Output of a DFT surrogate for known or invented materials

crystal	symmetry	method	optical birefringence (λ → ∞)
Cu3Na4RbKP3	No. 63	ML-r2SCAN shifted to the HSE06 gap	0.6
Sr3Li3Pu4As6Os2O27	No. 2	ML-r2SCAN shifted to the HSE06 gap	0.19
CaLaPS	R3m	ML-r2SCAN+rVV10 shifted to the HSE06 gap	0.10
TiBiBrO6	No. 163	ML-r2SCAN shifted to the HSE06 gap+SOC	0.07
ThBaLi2S4	No. 10	ML-r2SCAN shifted to the HSE06 gap	0.10
Cu6Tl4O5	No. 159	ML-r2SCAN+U+rVV10 shifted to the HSE06 gap	0.05
WBa3O5Cl2	No. 63	ML-r2SCAN shifted to the HSE06 gap	0.03
Na5HF6	No. 12	ML-r2SCAN+rVV10 shifted to the HSE06 gap	0.005
InZnNS	No. 156	ML-r2SCAN+rVV10 shifted to the HSE06 gap	0.08
Zn2SrO3	No. 71	ML-r2SCAN shifted to the HSE06 gap	0.03
Cu2RbF5	No. 15	ML-r2SCAN shifted to the HSE06 gap	0.07
SnNa4Te2S2	No. 62	ML-r2SCAN+rVV10 shifted to the HSE06 gap	0.19
TlNa2AsS4	No. 31	ML-r2SCAN+rVV10 shifted to the HSE06 gap	0.10
BeK3F5	No. 140	ML-r2SCAN+U shifted to the HSE06 gap	0.0015
C20H20CuF6Y4P	No. 82	ML-r2SCAN+rVV10 shifted to the HSE06 gap	0.03
Nb4MnO12	No. 34	ML-r2SCAN+U shifted to the HSE06 gap	0.09
K7SnBi2Ga15O30	R32	ML-r2SCAN shifted to the HSE06 gap+SOC	0.015
ZnY(OH)2Cl2	P21	ML-r2SCAN shifted to the HSE06 gap	0.03
YCsC8Se8	No. 124	ML-r2SCAN shifted to the HSE06 gap	0.19
KRbSnCl6	P312	ML-r2SCAN+rVV10 shifted to the HSE06 gap	0.006
Mn3VAs2P6O24	No. 146	ML-r2SCAN+U shifted to the HSE06 gap	0.06
Eu3B2O6	No. 15	ML-r2SCAN shifted to the HSE06 gap	0.07
Rb8H3Cl4F	No. 166	ML-r2SCAN+rVV10 shifted to the HSE06 gap	0.003
Pd2FeWO6	P1	ML-r2SCAN+U shifted to the HSE06 gap	0.3